Surrogate-model predictions

compound, symmetry, system, theory, migration barrier [eV]
silicon, -, "diffusion of the Ni_Si-Va_Si complex, q=+1", surrogate r2SCAN, 1.28
GaN, P63mc, "Cd migration by the vacancy mechanism, wurtzite, on Ga's site, paired with a vacancy of Ga, charge -4", ML-estimated r2SCAN, 2.21
LaAlO3, R-3c, "Cr migration by the interstitial mechanism, rhombohedral, charge +3", ML-r2SCAN, 2.14
indium oxide, No. 206, "manganese interstitial migration, bixbyite, q=+4", ML-predicted r2SCAN, 1.55
zinc oxide, -, "chromium interstitial migration, q=+1", surrogate r2SCAN, 0.65
silica, No. 154, "vanadium interstitial migration, α-quartz, q=+1", ML-r2SCAN, 0.85
germanium dioxide, No. 136, "iodine interstitial migration, rutile, q=+1", surrogate HSE06, 0.76
ZrO2, P42/nmc, "Ga migration by the interstitial mechanism, tetragonal, charge +1", ML-r2SCAN, 1.56
yttrium oxyfluoride, No. 166, "hafnium interstitial migration, rhombohedral, q=+4", ML-estimated r2SCAN, 2.39
gallium oxide, No. 12, "carbon interstitial migration, β-phase, q=+2", ML-estimated r2SCAN, 1.36
aluminum nitride, -, "manganese interstitial migration, q=+2", estimated r2SCAN, 1.8
zinc sulfide, No. 216, "diffusion of the Hf_Zn-Va_Zn complex, zinc-blende, q=-2", surrogate r2SCAN, 1.62
Si3N4, P63/m, "vanadium migration by the interstitial mechanism, β-phase, charge 0", ML-estimated r2SCAN, 0.68
yttrium fluoride, No. 62, "palladium interstitial migration, orthorhombic, q=0", estimated r2SCAN, 0.8
BAs, F-43m, "vanadium migration by the interstitial mechanism, zinc-blende, charge 0", ML-predicted r2SCAN, 2.54
lithium tantalate, No. 161, "nitrogen interstitial migration, rhombohedral, q=-1", ML-estimated r2SCAN, 0.94